Estimates for ideal, clean interfaces

compound  theory  remark  work of separation [J/m²]
tetragonal Hf3Te2 (001) covered by tetragonal Nb3Si2 (111)  ML-predicted r2SCAN+rVV10  -  1.07
Fm-3m Al(111) on Pnma P2O5(100)  ML-predicted r2SCAN+rVV10  this method failed a lab check: work of separation  0.32
orthorhombic Ca3AsN (100) covered by cubic TlBr (110)  ML-predicted r2SCAN+rVV10  -  0.97
Sr (111)/Al-terminated Nb2AlC (0001) interface  ML-predicted r2SCAN+rVV10  this method has passed no lab check, and failed one on pairs that react  1.72
TiAl (101)/C-terminated W2C (110) interface  ML-predicted r2SCAN+rVV10  this method has passed no lab check, and failed one on pairs that react  3.69
orthorhombic Y3Ge5 (001) covered by rock-salt NdSb (100)  ML-predicted r2SCAN+rVV10  -  1.03
P63mc AlN(10-10) on Pmc21 ScAlN2(100) [wurtzite (11-20)]  ML-predicted r2SCAN+rVV10  -  2.08
hexagonal Hf5Ge3 (10-10) covered by cubic CoSi (110)  ML-predicted r2SCAN+rVV10  -  4.02
P-6m2 TaN(10-10) on Pm-3m NdCd(100)  ML-predicted r2SCAN+rVV10  -  2.57
cubic TbHg (111) covered by trigonal ZrTe2 (0001)  ML-predicted r2SCAN+rVV10  -  1.6
GaSe (0001) (P63/mmc) covered by hexagonal BaAgP (10-10)  ML-predicted r2SCAN+rVV10  -  0.33
tetragonal LaOF (101) covered by hexagonal TaSi2 (0001)  ML-predicted r2SCAN+rVV10  this method failed a lab check: work of separation  1.55
rhombohedral BaGeF6 (01-12) covered by tetragonal MoO2 (001)  ML-predicted r2SCAN+rVV10  this method failed a lab check: work of separation  1.04
trigonal Ho2O2Se (0001) covered by body-centered tetragonal In (001)  ML-predicted r2SCAN+rVV10  this method failed a lab check: work of separation  0.64
hexagonal C (0001) covered by trigonal Sb2Te (0001)  ML-predicted r2SCAN+rVV10  -  0.29
rhombohedral RbDyO2 (10-11) covered by cubic InSb (110)  ML-predicted r2SCAN+rVV10  -  0.79
cubic Li2Te (111) covered by orthorhombic InS (101)  ML-predicted r2SCAN+rVV10  -  0.55
rhombohedral Ca2AsI (0001) covered by cubic RuAl (110)  ML-predicted r2SCAN+rVV10  this method failed a lab check: work of separation  0.57
orthorhombic Ag2BaSnSe4 (010) covered by cubic GeTe (111)  ML-predicted r2SCAN+rVV10  -  0.47
P-1 HfZrO4(001) [baddeleyite (001)] on Pmc21 InGaN2(010) [wurtzite (10-10)]  ML-predicted r2SCAN+rVV10  -  1.74
cubic InAs (111)A covered by tetragonal Ta2Ni (110)  ML-predicted r2SCAN+rVV10  this method failed a lab check: work of separation  2.93
orthorhombic InGaN2 (100) [wurtzite (11-20)] covered by hexagonal MoN (10-10)  ML-predicted r2SCAN+rVV10  this method failed a lab check: work of separation  2.5
cubic GaAs (110) covered by tetragonal V5Si3 (110)  ML-predicted r2SCAN+rVV10  this method failed a lab check: work of separation  2.58
rhombohedral Ti2O3 (0001) covered by hcp Lu (0001)  ML-predicted r2SCAN+rVV10  -  2.84